# Output of a DFT surrogate for materials that may not exist

ML-r²SCAN+U+rVV10 and HSE06 run on Fe(AsF6)2 [P-1] finished: IR intensity of the most intense mode = 505 km/mol
ML-r2SCAN meta-GGA run on YPO3 [R3m] finished: IR intensity of the most intense mode = 2010 km/mol
ML-r²SCAN+rVV10 and r²SCAN run on Ca6VZn6P9Se [P1] finished: IR intensity of the most intense mode = 1399 km/mol
ML-r²SCAN+U and HSE06 run on WOF3 [P212121] finished: IR intensity of the most intense mode = 632 km/mol
ML-r²SCAN+rVV10 and HSE06 run on K2RhOF5 [Cmcm] finished: IR intensity of the most intense mode = 384 km/mol
ML-r2SCAN meta-GGA run on Sc2Al4Te3O9F12 [Cm] finished: IR intensity of the most intense mode = 2017 km/mol
ML-r²SCAN+rVV10 and r²SCAN run on MgZnIn2Te2 [Cm] finished: IR intensity of the most intense mode = 248 km/mol
ML-r²SCAN and HSE06 run on La15GdO24 [C2] finished: IR intensity of the most intense mode = 4743 km/mol
ML-r²SCAN+rVV10 and r²SCAN run on LiMgAs [P63/mmc] finished: IR intensity of the most intense mode = 634 km/mol
ML-r2SCAN meta-GGA run on tribarium diarsenide [Ia-3] finished: IR intensity of the most intense mode = 486 km/mol
ML-r²SCAN+rVV10 and r²SCAN run on disodium disulfide [I4/mcm] finished: IR intensity of the most intense mode = 180 km/mol
ML-r²SCAN+U and HSE06 run on YTiVW2O9 [P-1] finished: IR intensity of the most intense mode = 2304 km/mol
ML-r2SCAN meta-GGA run on Dy3AsO3 [C2/m] finished: IR intensity of the most intense mode = 1403 km/mol
ML-r2SCAN meta-GGA run on Cu5Cl4F6 [R-3c] finished: IR intensity of the most intense mode = 775 km/mol
ML-r2SCAN meta-GGA run on Na2ZnGeS4 [Pc] finished: IR intensity of the most intense mode = 296 km/mol
ML-r2SCAN meta-GGA run on Na8TiAs4 [Fd-3m] finished: IR intensity of the most intense mode = 1164 km/mol
ML-r2SCAN meta-GGA run on Mn3ZnRh4O10 [Cm] finished: IR intensity of the most intense mode = 1676 km/mol
ML-r2SCAN meta-GGA run on SrPaF7 [P21/m] finished: IR intensity of the most intense mode = 520 km/mol
ML-r2SCAN meta-GGA run on Na8TiSb4 [Fd-3m] finished: IR intensity of the most intense mode = 1003 km/mol
ML-r2SCAN meta-GGA run on Ca2Nb3Ni6MoO18 [P-1] finished: IR intensity of the most intense mode = 3126 km/mol
ML-r2SCAN meta-GGA run on Al2W3Se2S7 [Cmcm] finished: IR intensity of the most intense mode = 206 km/mol
ML-r2SCAN meta-GGA run on Ag2Mg2SiO5 [Cc] finished: IR intensity of the most intense mode = 764 km/mol
ML-r2SCAN meta-GGA run on ScSiSe3 [P-31m] finished: IR intensity of the most intense mode = 936 km/mol
ML-r²SCAN and HSE06 run on MnSc2TiO6 [R3] finished: IR intensity of the most intense mode = 3155 km/mol